A fitted model's guesses (not calculations).

| crystal | functional | remark | ΔE_form [eV atom⁻¹] |
|---|---|---|---|
| amorphous Si56La36Cu8 oxynitride with 41% N | ML-r²SCAN+rVV10 | a learned potential made the glass | -2.43 |
| non-crystalline Ge0.3Sb0.21Te0.25S0.24 | ML-r²SCAN+rVV10 | a learned potential made the glass | -0.04 |
| a-Fe0.5Ni0.33P0.1C0.07 | ML-DFT (r2SCAN) | a learned potential made the glass | 0.01 |
| non-crystalline Nb0.41Ta0.34La0.25O2.25 | ML-r²SCAN+rVV10 | a learned potential made the glass | -3.17 |
| non-crystalline Ga0.61Al0.3Hf0.09O1.545 | ML-r²SCAN+rVV10 | a learned potential made the glass | -2.53 |
| non-crystalline AlHfOxNy (Al:Hf = 72:28, O:N = 78:22) | ML-r²SCAN+rVV10 | a learned potential made the glass | -2.90 |
| non-crystalline Al0.47Ti0.3Hf0.23O1.765 | ML-r²SCAN+rVV10 | a learned potential made the glass | -3.37 |
| non-crystalline B0.52Ti0.26Ca0.14Hf0.08O1.6 | ML-r²SCAN+rVV10 | a learned potential made the glass | -2.99 |
| amorphous W43Y32Hf13Sc12 oxide | ML-r²SCAN+rVV10 | a learned potential made the glass | -3.05 |
| non-crystalline Al0.52La0.48O1.5 | ML-r²SCAN+rVV10 | a learned potential made the glass | -3.50 |
| non-crystalline Bi0.18Ge0.13As0.28Te0.41 | ML-r²SCAN+rVV10 | a learned potential made the glass | 0.02 |
| amorphous Al61P33Si6 oxide | ML-r²SCAN+rVV10 | a learned potential made the glass | -2.91 |
| non-crystalline Ti0.72Pb0.28O1.72 | ML-r²SCAN+rVV10 | a learned potential made the glass | -2.91 |
| non-crystalline Ti0.13As0.49Se0.38 | ML-r²SCAN+rVV10 | a learned potential made the glass | -0.26 |
| non-crystalline Sn0.4In0.29Al0.2Zn0.11O1.645 | ML-r²SCAN+rVV10 | a learned potential made the glass | -2.02 |
| non-crystalline Ge0.21Se0.64S0.15 | ML-r²SCAN+rVV10 | a learned potential made the glass | -0.11 |